# Values estimated by a neural network for possibly hypothetical materials

Tl4CePu3S8 (space group R-3m)
functional: ML-r2SCAN+rVV10 shifted to the HSE06 gap
index of refraction at 589 nm: 2.63

Ca2CuAlO3S (space group #129)
functional: ML-r2SCAN shifted to the HSE06 gap
index of refraction at 589 nm: 2.17

Rb2NaPaSe4 (space group P2/m)
functional: ML-r2SCAN+rVV10 shifted to the HSE06 gap
index of refraction at 589 nm: 2.43

rubidium potassium gallium hydride (RbKGa2H8) (space group #82)
functional: ML-r2SCAN shifted to the HSE06 gap
index of refraction at 589 nm: 1.68

KNa2Y3H12O12 (space group P-1)
functional: ML-r2SCAN shifted to the HSE06 gap
index of refraction at 589 nm: 1.62

Fr2ZrTe3 (space group P31c)
functional: ML-r2SCAN+rVV10 shifted to the HSE06 gap
index of refraction at 589 nm: 2.88

PdSi3P4 (space group I-42m)
functional: ML-r2SCAN shifted to the HSE06 gap
index of refraction at 589 nm: 4.80

CaGa2Si4N10 (space group Amm2)
functional: ML-r2SCAN shifted to the HSE06 gap
index of refraction at 589 nm: 2.04

Al2Sb4Te13 (space group P-1)
functional: ML-r2SCAN+rVV10 shifted to the HSE06 gap
index of refraction at 589 nm: 4.53

cadmium thallium fluoride (CdTl3F6) (space group #225)
functional: ML-r2SCAN shifted to the HSE06 gap
index of refraction at 589 nm: 1.87

rubidium thallium lead fluoride (Rb4TlPbF7) (space group #2)
functional: ML-r2SCAN shifted to the HSE06 gap with spin–orbit coupling
index of refraction at 589 nm: 1.64

CsNaAl2O(AsO4)2 (space group #13)
functional: ML-r2SCAN shifted to the HSE06 gap
index of refraction at 589 nm: 1.61

Na2BaCe2S6 (space group C2/m)
functional: ML-r2SCAN+rVV10 shifted to the HSE06 gap
index of refraction at 589 nm: 2.60

GdBiFe2O6 (space group Pmn21)
functional: ML-r2SCAN shifted to the HSE06 gap
index of refraction at 589 nm: 2.50

potassium silver cobalt chloride (KAgCoCl4) (space group #82)
functional: ML-r2SCAN+U+rVV10 shifted to the HSE06 gap
index of refraction at 589 nm: 1.73

rubidium dysprosium oxide (Rb5DyO4) (space group #61)
functional: ML-r2SCAN shifted to the HSE06 gap
index of refraction at 589 nm: 1.75

manganese lead iodide (Mn2PbI6) (space group #166)
functional: ML-r2SCAN+rVV10 shifted to the HSE06 gap
index of refraction at 589 nm: 2.44

CeSeI (space group #61)
functional: ML-r2SCAN+rVV10 shifted to the HSE06 gap
index of refraction at 589 nm: 2.37

Ba6Mg3Ag2BiCl23 (space group #38)
functional: ML-r2SCAN+rVV10 shifted to the HSE06 gap
index of refraction at 589 nm: 1.85

K2Nd2MgIn6Te18 (space group P-4)
functional: ML-r2SCAN+rVV10 shifted to the HSE06 gap
index of refraction at 589 nm: 3.93

Eu3AuO6 (space group P-1)
functional: ML-r2SCAN shifted to the HSE06 gap
index of refraction at 589 nm: 2.32

cesium strontium fluoride (Cs2SrF4) (space group #139)
functional: ML-r2SCAN shifted to the HSE06 gap
index of refraction at 589 nm: 1.47

cesium calcium oxide (Cs6CaO4) (space group #186)
functional: ML-r2SCAN+rVV10 shifted to the HSE06 gap
index of refraction at 589 nm: 1.96

AcSc2YN4 (space group Pmn21)
functional: ML-r2SCAN shifted to the HSE06 gap
index of refraction at 589 nm: 2.70